Task: estimate the ML-r2SCAN result for Co3GaAl3 (space group R-3m).
Answer: predicted E_gap 0.00 eV

Task: estimate the ML-r2SCAN result for Cu2Au6Zn (space group P42/mnm).
Answer: predicted E_gap 0.00 eV

Task: estimate the ML-r2SCAN result for Cs7Sc7Hg11OF48 (space group P1).
Answer: predicted E_gap 2.46 eV

Q: What does ML-r2SCAN give for Rb2ZrO3 (space group Cmc21)?
A: The predicted E_gap is 4.14 eV.

Task: estimate the ML-r²SCAN+U+rVV10 result for Ca6Al7O16 (space group Pm).
Answer: predicted E_gap 0.78 eV

Task: estimate the ML-r2SCAN result for Na2BiAcF8 (space group Pmmm).
Answer: predicted E_gap 5.47 eV

Task: estimate the ML-r2SCAN result for Li5PdAl2 (space group Pbam).
Answer: predicted E_gap 0.00 eV

Task: estimate the ML-r2SCAN result for Sc12Zn8Ni10Ge3B2 (space group Pmm2).
Answer: predicted E_gap 0.00 eV